Predictions of a model fitted to DFT (not simulated directly).

- LiTaIrAl (F-43m, No. 216): ML-r²SCAN+rVV10 formation energy -0.74 eV per atom
- YSc₅Ir₆ (Cmmm, No. 65): ML-DFT (r2SCAN) formation energy -1.06 eV per atom
- SnO(SeO₄) (Pnna, No. 52): ML-hybrid DFT (HSE06) formation energy -0.97 eV per atom
- KNa3Y2Si2RuO12 (P21/c): ML-r²SCAN+rVV10 formation energy -2.61 eV per atom
- La2PdGa3Ge4 (P-4m2): ML-DFT (r2SCAN) formation energy -0.57 eV per atom
- Mn₂IrAl (Pmn2₁, No. 31): ML-DFT (r2SCAN) formation energy -0.54 eV per atom
- Mn₄CoIrAs₂ (P-4m2, No. 115): ML-DFT (r2SCAN) formation energy -0.29 eV per atom
- YScRuAg (P4mm, No. 99): ML-DFT (r2SCAN) formation energy -0.45 eV per atom
- SrLaAlS₄ (P2₁/m, No. 11): ML-r²SCAN+rVV10 formation energy -2.08 eV per atom
- La2Cu3Sn (P63/mmc): ML-DFT (r2SCAN) formation energy -0.34 eV per atom
- Rb2GdThO3N (Pm): ML-r²SCAN+rVV10 formation energy -2.54 eV per atom
- YMg₁₄Ni₅Rh (Amm2, No. 38): ML-DFT (r2SCAN) formation energy -0.13 eV per atom